Task: estimate the ML model of the study of adsorption in HSE06+D4 (starting from r2SCAN+rVV10's structures) result for the Th₅HfLaN₇ (1 1 -2) surface (space group Pm).
Answer: H adsorption energy (HSE06+D4) -0.94 eV

Task: estimate the ML-r2SCAN+rVV10 result for Cr₄ZnMnTe₈ (space group F-43m).
Answer: modulus of rigidity (G) 25.8 GPa

Task: estimate the ML-HSE06 result for KN₂H₅ (space group Pnma).
Answer: estimated energy gap 4.02 eV

Q: What does ML-r²SCAN give for Al₂Mg₂SrN₄ (space group Cm) (calculated at 300 K)?
A: The lattice thermal conductivity without isotope scattering is 13.0 W/(m·K).

Q: What does ML-r2SCAN+rVV10 give for TiCuPS₅ (space group P-1)?
A: The modulus of rigidity (G) is 14.6 GPa.

Q: What does ML-r2SCAN+rVV10 with HSE06 band edges give for a LiCl(100) [Fm-3m]/Ge(110) [Fd-3m] stack?
A: The valence band discontinuity ΔEv (positive if higher in LiCl) is -3.50 eV.

Task: estimate the ML-HSE06 result for RbGd2F7 (space group Cmmm).
Answer: estimated energy gap 8.75 eV

Task: estimate the ML-r2SCAN+U result for Fr₂NbOF₄·H₂O (space group C2/c).
Answer: average electron effective mass 9.2 m₀